Estimates, from a fitted model

# ML-estimated characteristic Debye temperature [kelvin]; ML-estimated room-temperature thermal conductivity [W/(m K)]; ML-estimated incompressibility [GPa]; ML-estimated formation enthalpy [eV/atom]
Fmmm Ho₃Pt₈Sn₆ | 226 16 140 -0.88
Cd₁.₉₄Ca₀.₀₆Ge | 220 3.8 59 -0.02
AsLi₂Na | 408 3.4 31 -0.71
BaAlGa | 243 7.6 39 -0.41
BNiPt₃ | 265 28 260 -0.21
PrNiB2 | 449 18 140 -0.51
Cd0.5Ba0.5Se0.963 | 195 1.0 40 -1.51
LaCuBi | 229 2.0 64 -0.67
AlYb₂ | 183 4.0 37 -0.31
Tl₁.₈₇Ca₀.₁₃Mn₂O₇ | 398 3.1 200 -1.51
As₁.₉Cu₂Sb₀.₁Sr | 251 13 66 -0.59
Y₀.₄Sc₀.₆B₆.₂ | 859 44 180 -0.43
PtSb₁.₇₈Sn₀.₂₂ | 261 3.2 130 -0.50
CrGe₃Y | 287 3.9 90 -0.48
AgSmSn | 264 2.2 69 -0.62
P3̄1c Ge₂Te₆Zn₃ | 175 1.5 33 -0.34